C10H13NO5 (P-1, #2)
functional: ML-r²SCAN+rVV10
electron effective mass: 6.8 electron masses

Cd2SnGeP4 (I-4, #82), temperature: 300
functional: ML-r²SCAN
mean lattice thermal conductivity with one isotope of each element at 300 K by the Boltzmann equation in r2SCAN: 15.1 W/(m K)

Ga (010)/LaInO3 (001) (orthorhombic perovskite structure)
functional: ML-r²SCAN+rVV10 with HSE06 band edges
electron barrier: 1.23 eV

YPt3 (100)/Y2C3 (100) stack, fit 2
functional: ML-r²SCAN+rVV10
remark: this method failed a lab check
work of separation: 3.40 J/m²

Cd5Se4S(10-10) surface (P3m1, #156)
functional: ML-r²SCAN+rVV10
surface energy: 0.44 J/m²

copper gold aluminum selenide CuAuAl2Se4 (I-42m, #121)
functional: ML-r²SCAN
formation energy: -0.63 eV per atom

Fm-3m YN(100) on Fm-3m PbTe(100), fit 2
functional: ML-r²SCAN+rVV10 with HSE06 band edges
valence offset (film less substrate): -0.06 eV

barium tin oxide Ba2Sn3O8 (C2/m, #12), Cs substitutional on Ba (Cs_Ba), in the growth that favours it most
functional: ML-r²SCAN with HSE06 band edges
remark: further charges may be stable
formation energy with Fermi level in mid gap: 1.13 eV

KNa2AsO2S2 (C2, #5)
functional: ML-HSE
estimated band gap: 4.06 eV

a-Si37.04Hf0.76O35.46N26.75
functional: ML-r²SCAN
remark: a learned potential made the glass
static dielectric constant: 5.98

amorphous Si78Ta15Y7 oxide
functional: ML-HSE
remark: a learned potential made the glass
estimated gap with tail states: 5.39 eV

Cs3SbSe4 (Pnma, #62)
functional: ML-r²SCAN+rVV10
shear modulus: 6.4 GPa

BL HfTiS4
functional: ML-r²SCAN+rVV10
remark: this method failed a lab check
work of separation: 0.291 J/m²

SZn2 (Pnma, #62)
functional: ML-r²SCAN, quasi-harmonic to first order
mean linear thermal expansion at 300 K by r2SCAN: 19.8 10⁻⁶/K

Ta5Nb5C8O2 (P2/m, #10)
functional: ML-r²SCAN
phonon-limited resistivity at 300 K: 52 μΩ cm

Ca (111)/MgO (110) (rock salt structure)
functional: ML-r²SCAN+rVV10 with HSE06 band edges
electron barrier: 2.09 eV

W3Nb gate on a-ZrO2
functional: ML-r²SCAN
remark: a learned potential made the glass; this method failed a lab check
effective work function: 3.97 eV

I-42d CuGaS2(110) on P4/nmm BiOCl(001)
functional: ML-r²SCAN+rVV10 with HSE06 band edges
valence offset (film less substrate): 2.61 eV

Ga2AsP (110) with a NbC overlayer
functional: ML-r²SCAN
interface energy: 0.74 J/m²

Cs6Tl6Zn2Bi8Te3O30 (P6_3/mmc, #194)
functional: ML-r²SCAN
electron effective mass: 0.71 electron masses

radium barium oxide RaBa4O5 (Cc, #9), (0 1 0) facet, from the bulk band edges
functional: ML-r²SCAN
ionization energy: 2.92 eV

tin thorium oxide Sn3ThO8 (Immm, #71)
functional: ML-r²SCAN
electronic permittivity by r2SCAN: 4.21

AuYAgZn intermetallic (P4mm, #99)
functional: ML-r²SCAN
shear modulus: 24.8 GPa

Ni3TiO5 (P3)
functional: ML-r²SCAN+U and HSE06
static dielectric constant: 15.3